{"compound": "mercury cadmium telluride HgCd₃Te₄", "space_group": "#215", "method": "ML-r²SCAN", "directionally averaged lattice thermal conductivity κ_l at room temperature for a monoisotopic composition (Peierls–Boltzmann equation, r2SCAN) [W m-1 K-1]": 1.5}
{"compound": "Cs3Na2SnP3", "space_group": "Cmce", "system": "at 300 K", "method": "ML-r²SCAN+rVV10", "lattice thermal conductivity without isotope scattering [W m-1 K-1]": 0.9}
{"compound": "ruthenium niobium oxide RuNb₂O₆", "space_group": "#136", "method": "ML-r²SCAN", "directionally averaged lattice thermal conductivity κ_l at room temperature for a monoisotopic composition (Peierls–Boltzmann equation, r2SCAN) [W m-1 K-1]": 8}
{"compound": "strontium lutetium oxide SrLu₂O₄", "space_group": "#42", "method": "ML-r²SCAN", "directionally averaged lattice thermal conductivity κ_l at room temperature for a monoisotopic composition (Peierls–Boltzmann equation, r2SCAN) [W m-1 K-1]": 5}
{"compound": "AlBi₃Se₅Te", "space_group": "#2", "system": "T/K = 300", "method": "ML-r²SCAN+rVV10", "lattice thermal conductivity without isotope scattering [W m-1 K-1]": 0.7}
{"compound": "barium zirconium tin oxide Ba₂ZrSnO₆", "space_group": "#146", "system": "T/K = 300", "method": "ML-r²SCAN", "lattice thermal conductivity without isotope scattering [W m-1 K-1]": 4}
{"compound": "Ba₂Fe₄Mn₂O₁₂Sr", "space_group": "#2", "system": "temperature: 300", "method": "ML-r²SCAN", "directionally averaged lattice thermal conductivity κ_l at room temperature for a monoisotopic composition (Peierls–Boltzmann equation, r2SCAN) [W m-1 K-1]": 3.0}
{"compound": "La₃Li₅Na₄O₉", "space_group": "#15", "system": "T/K = 300", "method": "ML-r²SCAN", "lattice thermal conductivity without isotope scattering [W m-1 K-1]": 1.9}
{"compound": "RbAgC2", "space_group": "P4/mmm", "system": "at 300 K", "method": "ML-r²SCAN", "lattice thermal conductivity without isotope scattering [W m-1 K-1]": 4}
{"compound": "C₂N₂O₂Sr", "space_group": "#9", "system": "temperature: 300", "method": "ML-r²SCAN", "directionally averaged lattice thermal conductivity κ_l at room temperature for a monoisotopic composition (Peierls–Boltzmann equation, r2SCAN) [W m-1 K-1]": 1.1}
{"compound": "As₂Ca₂GeS₂Se₄", "space_group": "#12", "system": "T/K = 300", "method": "ML-r²SCAN", "lattice thermal conductivity without isotope scattering [W m-1 K-1]": 1.1}
{"compound": "AlBiO3", "space_group": "P-31m", "system": "at 300 K", "method": "ML-r²SCAN", "lattice thermal conductivity without isotope scattering [W m-1 K-1]": 9}
{"compound": "barium calcium platinum sulfide Ba₂Ca₅Pt₂S₁₀", "space_group": "#12", "system": "T/K = 300", "method": "ML-r²SCAN", "lattice thermal conductivity without isotope scattering [W m-1 K-1]": 1.6}
{"compound": "Ca₂FSe", "space_group": "#14", "system": "T/K = 300", "method": "ML-r²SCAN+rVV10", "lattice thermal conductivity without isotope scattering [W m-1 K-1]": 3.0}
{"compound": "SrCaSn intermetallic", "space_group": "#62", "system": "T/K = 300", "method": "ML-r²SCAN", "lattice thermal conductivity without isotope scattering [W m-1 K-1]": 2.0}
{"compound": "CrF₆Ge", "space_group": "#2", "system": "T/K = 300", "method": "ML-r²SCAN+U", "lattice thermal conductivity without isotope scattering [W m-1 K-1]": 5}
{"compound": "manganese rhodium oxide MnRh₂O₄", "space_group": "#62", "system": "T/K = 300", "method": "ML-r²SCAN+U", "lattice thermal conductivity without isotope scattering [W m-1 K-1]": 7}
{"compound": "Li₂O₄SiSr", "space_group": "#31", "method": "ML-r²SCAN", "directionally averaged lattice thermal conductivity κ_l at room temperature for a monoisotopic composition (Peierls–Boltzmann equation, r2SCAN) [W m-1 K-1]": 4}
{"compound": "Al₂Mg₂PSe₄", "space_group": "#65", "system": "temperature: 300", "method": "ML-r²SCAN+rVV10", "directionally averaged lattice thermal conductivity κ_l at room temperature for a monoisotopic composition (Peierls–Boltzmann equation, r2SCAN) [W m-1 K-1]": 6}
{"compound": "manganese cadmium lead iodide MnCd₂Pb₆I₁₈", "space_group": "#162", "system": "T/K = 300", "method": "ML-r²SCAN+U+rVV10", "lattice thermal conductivity without isotope scattering [W m-1 K-1]": 0.4}
{"compound": "BaCs₃RbTe₆U", "space_group": "#11", "system": "temperature: 300", "method": "ML-r²SCAN", "directionally averaged lattice thermal conductivity κ_l at room temperature for a monoisotopic composition (Peierls–Boltzmann equation, r2SCAN) [W m-1 K-1]": 0.4}
{"compound": "La2Al2In2O9", "space_group": "P-3c1", "system": "temperature: 300", "method": "ML-r²SCAN", "directionally averaged lattice thermal conductivity κ_l at room temperature for a monoisotopic composition (Peierls–Boltzmann equation, r2SCAN) [W m-1 K-1]": 3.2}
{"compound": "barium titanium oxide Ba₂TiO₄", "space_group": "#91", "method": "ML-r²SCAN", "directionally averaged lattice thermal conductivity κ_l at room temperature for a monoisotopic composition (Peierls–Boltzmann equation, r2SCAN) [W m-1 K-1]": 1.8}
{"compound": "BaCl₇Sb", "space_group": "#2", "system": "T/K = 300", "method": "ML-r²SCAN", "lattice thermal conductivity without isotope scattering [W m-1 K-1]": 0.5}
{"compound": "indium tin selenide In₄SnSe₇", "space_group": "#7", "system": "T/K = 300", "method": "ML-r²SCAN+rVV10", "lattice thermal conductivity without isotope scattering [W m-1 K-1]": 0.5}
{"compound": "In7AsP6", "space_group": "I-4m2", "system": "temperature: 300", "method": "ML-r²SCAN+rVV10", "directionally averaged lattice thermal conductivity κ_l at room temperature for a monoisotopic composition (Peierls–Boltzmann equation, r2SCAN) [W m-1 K-1]": 42}
{"compound": "Mg3ZnO4", "space_group": "P4/mmm", "system": "at 300 K", "method": "ML-r²SCAN", "lattice thermal conductivity without isotope scattering [W m-1 K-1]": 21}
{"compound": "strontium scandium oxide Sr₂Sc₂O₅", "space_group": "#62", "system": "T/K = 300", "method": "ML-r²SCAN", "lattice thermal conductivity without isotope scattering [W m-1 K-1]": 4}
{"compound": "Mn4SiO10", "space_group": "P42/mnm", "method": "ML-r²SCAN+rVV10", "directionally averaged lattice thermal conductivity κ_l at room temperature for a monoisotopic composition (Peierls–Boltzmann equation, r2SCAN) [W m-1 K-1]": 40}
{"compound": "zinc beryllium telluride Zn₃BeTe₄", "space_group": "#121", "system": "temperature: 300", "method": "ML-r²SCAN", "directionally averaged lattice thermal conductivity κ_l at room temperature for a monoisotopic composition (Peierls–Boltzmann equation, r2SCAN) [W m-1 K-1]": 16}
{"compound": "Ag2Sc2SeS3", "space_group": "C2", "method": "ML-r²SCAN+rVV10", "directionally averaged lattice thermal conductivity κ_l at room temperature for a monoisotopic composition (Peierls–Boltzmann equation, r2SCAN) [W m-1 K-1]": 0.7}
{"compound": "magnesium zinc oxide MgZn₃O₄", "space_group": "#221", "system": "temperature: 300", "method": "ML-r²SCAN", "directionally averaged lattice thermal conductivity κ_l at room temperature for a monoisotopic composition (Peierls–Boltzmann equation, r2SCAN) [W m-1 K-1]": 13}